Learned estimates of DFT results for materials that may not exist (not simulated directly):

ML-r2SCAN run on film of AlCu on a-HfO2 (remark: a learned potential made the glass) finished: ideal work of separation with unrelaxed surfaces = 1.90 J/m²
ML-r2SCAN run on film of Be3Sr on a-ZrO2 (remark: a learned potential made the glass) finished: ideal work of separation with unrelaxed surfaces = 2.78 J/m²
ML-r2SCAN run on film of crystalline ZrTa on a-ZrO2 (remark: a learned potential made the glass) finished: ideal work of separation with unrelaxed surfaces = 4.03 J/m²
ML-r2SCAN run on film of RuAu on a-Al2O3 (remark: a learned potential made the glass) finished: ideal work of separation with unrelaxed surfaces = 0.53 J/m²
ML-r2SCAN run on film of crystalline Ni3Zr on a-Al2O3 (remark: a learned potential made the glass) finished: ideal work of separation with unrelaxed surfaces = 3.07 J/m²
ML-r2SCAN run on film of Al3Cr on a-Al2O3 (remark: a learned potential made the glass) finished: ideal work of separation with unrelaxed surfaces = 1.36 J/m²
ML-r2SCAN run on film of Ti3Cd on a-HfO2, interfacial oxygen 2 nm⁻² (remark: a learned potential made the glass) finished: ideal work of separation with unrelaxed surfaces = 3.50 J/m²
ML-r2SCAN run on film of MoMg on a-SiO2 (remark: a learned potential made the glass) finished: ideal work of separation with unrelaxed surfaces = 1.30 J/m²
ML-r2SCAN run on film of crystalline PtTc on a-HfO2 (remark: a learned potential made the glass) finished: ideal work of separation with unrelaxed surfaces = 2.09 J/m²
ML-r2SCAN run on film of Ag3In on a-SiO2 (remark: a learned potential made the glass) finished: ideal work of separation with unrelaxed surfaces = 0.09 J/m²
ML-r2SCAN run on film of crystalline BeZr on a-HfSiO4 (remark: a learned potential made the glass) finished: ideal work of separation with unrelaxed surfaces = 3.01 J/m²
ML-r2SCAN run on film of NiRh on a-SiO2 (remark: a learned potential made the glass) finished: ideal work of separation with unrelaxed surfaces = 0.75 J/m²
ML-r2SCAN run on film of Nb3Mo on a-Al2O3 (remark: a learned potential made the glass) finished: ideal work of separation with unrelaxed surfaces = 2.71 J/m²
ML-r2SCAN run on film of crystalline NbMoN2 on a-ZrO2, interfacial oxygen 2 nm⁻² (remark: a learned potential made the glass) finished: ideal work of separation with unrelaxed surfaces = 3.71 J/m²
ML-r2SCAN run on largely disordered Ca on amorphous Al2O3 with 2 O/nm² between them (remark: a learned potential made the glass) finished: ideal work of separation with unrelaxed surfaces = 3.14 J/m²
ML-r2SCAN run on film of FeHf on a-Al2O3 (remark: a learned potential made the glass) finished: ideal work of separation with unrelaxed surfaces = 3.19 J/m²
ML-r2SCAN run on MnSi on amorphous HfO2 (remark: a learned potential made the glass) finished: ideal work of separation with unrelaxed surfaces = 1.39 J/m²
ML-r2SCAN run on film of largely disordered NbTl on a-Al2O3 (remark: a learned potential made the glass) finished: ideal work of separation with unrelaxed surfaces = 0.76 J/m²
ML-r2SCAN run on film of FeZr on a-ZrO2 (remark: a learned potential made the glass) finished: ideal work of separation with unrelaxed surfaces = 3.70 J/m²
ML-r2SCAN run on film of Pt3Tl on a-SiO2 (remark: a learned potential made the glass) finished: ideal work of separation with unrelaxed surfaces = 0.17 J/m²
ML-r2SCAN run on SbTa on amorphous SiO2 (remark: a learned potential made the glass) finished: ideal work of separation with unrelaxed surfaces = 0.08 J/m²
ML-r2SCAN run on film of crystalline Ta3MgC4 on a-HfO2 (remark: a learned potential made the glass) finished: ideal work of separation with unrelaxed surfaces = 1.85 J/m²
ML-r2SCAN run on film of crystalline CaSc on a-Al2O3 (remark: a learned potential made the glass) finished: ideal work of separation with unrelaxed surfaces = 3.83 J/m²
ML-r2SCAN run on film of crystalline SnZnC2 on a-SiO2 (remark: a learned potential made the glass) finished: ideal work of separation with unrelaxed surfaces = 0.62 J/m²
ML-r2SCAN run on film of Mg3Mo on a-Al2O3 (remark: a learned potential made the glass) finished: ideal work of separation with unrelaxed surfaces = 1.62 J/m²
ML-r2SCAN run on film of PbOs on a-Al2O3 (remark: a learned potential made the glass) finished: ideal work of separation with unrelaxed surfaces = 0.24 J/m²
ML-r2SCAN run on film of crystalline Zr3TiC4 on a-ZrO2, interfacial oxygen 2 nm⁻² (remark: a learned potential made the glass) finished: ideal work of separation with unrelaxed surfaces = 4.33 J/m²
ML-r2SCAN run on film of Hf3Sb on a-Al2O3 (remark: a learned potential made the glass) finished: ideal work of separation with unrelaxed surfaces = 1.72 J/m²
ML-r2SCAN run on OsPt on amorphous Al2O3 with 7 O/nm² between them (remark: a learned potential made the glass) finished: ideal work of separation with unrelaxed surfaces = 1.57 J/m²
ML-r2SCAN run on film of Re3Sc on a-HfO2 (remark: a learned potential made the glass) finished: ideal work of separation with unrelaxed surfaces = 3.62 J/m²
ML-r2SCAN run on film of Fe3Ba on a-HfO2 (remark: a learned potential made the glass) finished: ideal work of separation with unrelaxed surfaces = 2.02 J/m²
ML-r2SCAN run on Lu3Ru on amorphous ZrO2 (remark: a learned potential made the glass) finished: ideal work of separation with unrelaxed surfaces = 4.25 J/m²